# ML estimates (not calculations)

Formula, Space group, System, Functional, Remark, (0/+) thermodynamic transition level above the valence band edge [eV]
CaLaTc2PO6F5, "C2/m, monoclinic", Ti(La) defect, ML-r²SCAN with HSE06 band edges, further charges may be stable, 1.28
argyrodite Ag8GeS6, -, N(S) defect, ML-HSE, further charges may be stable, 0.09
Al2GeSe, "I-42d, tetragonal", v(Al) defect, ML-HSE, further charges may be stable, 0.49
Cu2GaAlSe2S2, "C2, monoclinic", H(i) defect, ML-r²SCAN with HSE06 band edges, further charges may be stable, 1.01
Li7CdGaSb2Te3, "P1, triclinic", Te(Sb) defect, ML-r²SCAN with HSE06 band edges, further charges may be stable, 1.53
RbMnP, "P4/nmm, tetragonal", v(P) defect, ML-HSE, further charges may be stable, 1.30
Mg3InN3, "P-31m, trigonal", v(Mg) defect, ML-HSE, further charges may be stable, 0.85
half-Heusler DyNiBi, -, Bi(Ni) defect, ML-HSE, further charges may be stable; 4f levels left out, 0.27